Estimates, from a fitted model

# ML-estimated modulus of compression [GPa]; ML-estimated Debye temperature [kelvins]
MgSnSb<sub>2</sub>, 43.9, 218
manganese(I) fluoride (MnF) (P6<sub>3</sub>mc, No. 186), 67, 353
Cs<sub>0.2</sub>Rb<sub>0.8</sub>ErS<sub>2</sub>, 46.6, 259
TiNiGeO<sub>5</sub>, 153, 575
Gd<sub>0.2</sub>Sn<sub>0.8</sub>B<sub>0.32</sub>Pd<sub>3</sub> (Pm-3m, No. 221), 159, 257
RbH<sub>3</sub>PO<sub>4</sub>, 23.3, 283
LaCO<sub>3</sub>Br (P-62c, No. 190), 75, 328
NLi4As4O6Br, 37.0, 310
Co6Ba13S2O12, 59, 242
Nb2FeSn2Pt, 149, 337
H<sub>6</sub>Ge<sub>2</sub>Se, 8.8, 196
Ca2Te3O8, 35.5, 272
Na<sub>2</sub>CuH<sub>4</sub>W<sub>2</sub>O<sub>10</sub> (P2<sub>1</sub>/c, No. 14), 53, 343
Sr<sub>2</sub>MgC<sub>2</sub>O<sub>7</sub>, 77, 444
BaTbF<sub>5</sub>, 71, 314
Cr<sub>2</sub>In<sub>2</sub>Al<sub>2</sub>Pb<sub>3</sub>O<sub>5</sub>, 73, 231
SmAgS<sub>2</sub>, 65, 242
VTiMoNb (Im-3m, No. 229), 168, 340
ErCuIr2O8, 180, 387
AuCrS3 (Pnma), 44.4, 239
As<sub>2</sub>CoS<sub>6</sub>, 29.2, 262
HoSb2Rh2, 120, 240
Mg<sub>2</sub>Fe<sub>3</sub>RhO<sub>8</sub>, 168, 553
Si<sub>3</sub>I<sub>2</sub>, 21.9, 196